Machine-learning estimates, not calculations

At the estimated r2SCAN+rVV10 level, Y(0001) on HfN(001) (rock salt structure) (remark: this method has passed no lab check, and failed one on pairs that react) shows an ideal work of separation of 2.6 J/m^2.

According to estimated r2SCAN+rVV10, Pnma Ni2Si(001) on I-42d CuBSe2(101) (remark: this method failed a lab check: work of separation) has an ideal work of separation of 2.1 J/m^2.

At the estimated r2SCAN+rVV10 level, cubic TiC(100) grown on orthorhombic YF3(010) (remark: this method failed a lab check: work of separation) shows an ideal work of separation of 0.4 J/m^2.

At the estimated r2SCAN+rVV10 level, antifluorite Rh2P(111) grown on bcc Mo(110) shows an ideal work of separation of 3.8 J/m^2.

According to estimated r2SCAN+rVV10, P63/mmc AuSn(10-10) on R3m NiS(11-20) has an ideal work of separation of 1.3 J/m^2.

According to estimated r2SCAN+rVV10, trigonal PtSe2(0001) grown on rhombohedral GeSb2Te4(0001) (remark: this method failed a lab check: work of separation) has an ideal work of separation of 0.3 J/m^2.

At the estimated r2SCAN+rVV10 level, antifluorite Rh2P(100) grown on cubic Fe(110) shows an ideal work of separation of 4.9 J/m^2.

At the estimated r2SCAN+rVV10 level, tetragonal Ta2Ni(101) grown on monoclinic CuAl(001) shows an ideal work of separation of 4.4 J/m^2.

According to estimated r2SCAN+rVV10, tetragonal Sn(100) grown on orthorhombic CoGe2(201) has an ideal work of separation of 1.4 J/m^2.

At the estimated r2SCAN+rVV10 level, orthorhombic Ni3B(011) grown on β-W(100) shows an ideal work of separation of 5.4 J/m^2.

According to estimated r2SCAN+rVV10, hexagonal NbSi2(10-10) grown on cubic HoTl(111) has an ideal work of separation of 2.7 J/m^2.

According to estimated r2SCAN+rVV10, cubic K2PdCl6(100) grown on tetragonal PbF4(001) has an ideal work of separation of 0.2 J/m^2.

According to estimated r2SCAN+rVV10, trigonal Ti2O(10-10) grown on hexagonal MoN(11-20) has an ideal work of separation of 5.5 J/m^2.

According to estimated r2SCAN+rVV10, R-3m Bi3Se4(0001) on I4/mcm Fe2B(001) has an ideal work of separation of 2.4 J/m^2.

At the estimated r2SCAN+rVV10 level, I4/mcm W2B(211) on Fm-3m HgPo(110) shows an ideal work of separation of 2.3 J/m^2.

According to estimated r2SCAN+rVV10, hcp Tl(10-11) grown on orthorhombic Bi2GeO5(110) (remark: this method failed a lab check: work of separation) has an ideal work of separation of 0.7 J/m^2.

At the estimated r2SCAN+rVV10 level, Pnma NiGe(001) on C2/m NbTe2(10-1) shows an ideal work of separation of 0.7 J/m^2.

At the estimated r2SCAN+rVV10 level, I4/mmm CaO2(001) on I41/a SrZnF4(001) shows an ideal work of separation of 0.8 J/m^2.

According to estimated r2SCAN+rVV10, α-Ti3AlC2(0001) grown on orthorhombic Cu2GeTe3(010) has an ideal work of separation of 2.7 J/m^2.

At the estimated r2SCAN+rVV10 level, Pm-3m FeNi3(111) on Fd-3m Fe3O4(100) shows an ideal work of separation of 2.1 J/m^2.

According to estimated r2SCAN+rVV10, I4/m Ti4O5(101) on R-3m TlBiTe2(0001) (remark: this method failed a lab check: work of separation) has an ideal work of separation of 1.6 J/m^2.

According to estimated r2SCAN+rVV10, P63/mmc Tm(0001) on P6422 TaSi2(0001) has an ideal work of separation of 3.5 J/m^2.

According to estimated r2SCAN+rVV10, β′-NbRu(101) grown on monoclinic Ga2O3(100) (remark: this method failed a lab check: work of separation) has an ideal work of separation of 1.9 J/m^2.

At the estimated r2SCAN+rVV10 level, cubic LuRh2(110) grown on tetragonal Ta5Si3(110) shows an ideal work of separation of 5.3 J/m^2.